Machine-learning estimates for known or invented materials (not simulated directly)

We ran ML-r2SCAN+rVV10 on C4H4CuI4O6 (Pmna) (remark: without LO-TO splitting) and found that its highest-frequency Γ mode without LO–TO splitting is 3252 1/cm.
We ran ML-PBEsol+U on CaIr2O5 (R-3m) (remark: without LO-TO splitting) and found that its highest-frequency Γ mode without LO–TO splitting is 645 1/cm.
We ran ML-HSEsol on ZnBe2N2 (R-3m) (remark: without LO-TO splitting) and found that its highest-frequency Γ mode without LO–TO splitting is 951 1/cm.
We ran ML-DFT (r2SCAN) on S5Se3Si5Te2 (P3221) (remark: without LO-TO splitting) and found that its highest-frequency Γ mode without LO–TO splitting is 628 1/cm.
We ran ML-DFT (r2SCAN) on CoSbZr (F-43m) (remark: without LO-TO splitting) and found that its highest-frequency Γ mode without LO–TO splitting is 233 1/cm.
When Ra2GeSe3F2 (Pnma) is calculated with ML-DFT (r2SCAN) (remark: without LO-TO splitting), the highest-frequency Γ mode without LO–TO splitting is 361 1/cm.
We ran ML-r2SCAN+rVV10 on K2PdZn2 (Cmcm) (remark: without LO-TO splitting) and found that its highest-frequency Γ mode without LO–TO splitting is 232 1/cm.
When Cr4MnS12Sc6Se4 (P-1) is calculated with ML-DFT (r2SCAN) (remark: without LO-TO splitting), the highest-frequency Γ mode without LO–TO splitting is 348 1/cm.
When ScTe5 (P-1) is calculated with ML-DFT (r2SCAN) (remark: without LO-TO splitting), the highest-frequency Γ mode without LO–TO splitting is 229 1/cm.
When As2Be15O21Sr (C2/c) is calculated with ML-DFT (r2SCAN) (remark: without LO-TO splitting), the highest-frequency Γ mode without LO–TO splitting is 1060 1/cm.
When FeO6Tl3 (Cmc21) is calculated with ML-DFT (r2SCAN) (remark: without LO-TO splitting), the highest-frequency Γ mode without LO–TO splitting is 630 1/cm.
We ran ML-DFT (r2SCAN) on Ag3S4Sb (Pmn21) (remark: without LO-TO splitting) and found that its highest-frequency Γ mode without LO–TO splitting is 357 1/cm.
When ZnInGaS4 (I-4) is calculated with ML-r2SCAN+rVV10 (remark: without LO-TO splitting), the highest-frequency Γ mode without LO–TO splitting is 358 1/cm.
We ran ML-DFT (r2SCAN) on Lu2O5Zr (P4/mbm) (remark: without LO-TO splitting) and found that its highest-frequency Γ mode without LO–TO splitting is 768 1/cm.
We ran ML-r2SCAN+rVV10 on Br8CaSn3 (P42/mbc) (remark: without LO-TO splitting) and found that its highest-frequency Γ mode without LO–TO splitting is 199 1/cm.
We ran ML-r2SCANh on Bi2Ca3O9Rb2 (R32) (remark: without LO-TO splitting) and found that its highest-frequency Γ mode without LO–TO splitting is 615 1/cm.
We ran ML-r2SCAN+rVV10 on CdSb2Sn (I-42d) (remark: without LO-TO splitting) and found that its highest-frequency Γ mode without LO–TO splitting is 184 1/cm.
When Ca3O6Pt2 (C2/c) is calculated with ML-DFT (r2SCAN) (remark: without LO-TO splitting), the highest-frequency Γ mode without LO–TO splitting is 635 1/cm.
We ran ML-DFT (r2SCAN) on Na2Ac2AlBTeO10 (Pmma) (remark: without LO-TO splitting) and found that its highest-frequency Γ mode without LO–TO splitting is 1150 1/cm.
When FrW3Cl9 (P-3) is calculated with ML-r2SCAN+U+rVV10 (remark: without LO-TO splitting), the highest-frequency Γ mode without LO–TO splitting is 336 1/cm.
When AcFeO3 (R3c) is calculated with ML-r2SCAN+U (remark: without LO-TO splitting), the highest-frequency Γ mode without LO–TO splitting is 682 1/cm.
When H6KRb2Sc (Fm-3m) is calculated with ML-DFT (r2SCAN) (remark: without LO-TO splitting), the highest-frequency Γ mode without LO–TO splitting is 1336 1/cm.
We ran ML-r2SCAN+rVV10 on Ca5Fe6O14 (Cmc21) (remark: without LO-TO splitting) and found that its highest-frequency Γ mode without LO–TO splitting is 756 1/cm.
We ran ML-DFT (r2SCAN) on InN6Ta3 (C2/m) (remark: without LO-TO splitting) and found that its highest-frequency Γ mode without LO–TO splitting is 836 1/cm.
We ran ML-r2SCAN+rVV10 on Se3Sn4Te (Cmc21) (remark: without LO-TO splitting) and found that its highest-frequency Γ mode without LO–TO splitting is 181 1/cm.
When LaO4Os (C2/c) is calculated with ML-DFT (r2SCAN) (remark: without LO-TO splitting), the highest-frequency Γ mode without LO–TO splitting is 770 1/cm.
When MoO5Zr (C2/c) is calculated with ML-DFT (r2SCAN) (remark: without LO-TO splitting), the highest-frequency Γ mode without LO–TO splitting is 977 1/cm.
When BS7VY3 (P63) is calculated with ML-DFT (r2SCAN) (remark: without LO-TO splitting), the highest-frequency Γ mode without LO–TO splitting is 681 1/cm.
We ran ML-DFT (r2SCAN) on zirconium dialuminide (Imma) (remark: without LO-TO splitting) and found that its highest-frequency Γ mode without LO–TO splitting is 411 1/cm.
When CaCrP2O7 (P-1) is calculated with ML-r2SCAN+U (remark: without LO-TO splitting), the highest-frequency Γ mode without LO–TO splitting is 1198 1/cm.
We ran ML-r2SCAN+U on Fe2Ti3P6O24Te (P21) (remark: without LO-TO splitting) and found that its highest-frequency Γ mode without LO–TO splitting is 1237 1/cm.
When KSH·4H2O (P21/c) is calculated with ML-r2SCAN+rVV10 (remark: without LO-TO splitting), the highest-frequency Γ mode without LO–TO splitting is 3715 1/cm.